Surrogate-model predictions

At the ML-predicted r²SCAN+rVV10 level, body-centered cubic Ra (100) grown on monoclinic AlNbO4 (001) (remark: this method failed a lab check: work of separation) shows an ideal work of separation of 0.64 J m⁻².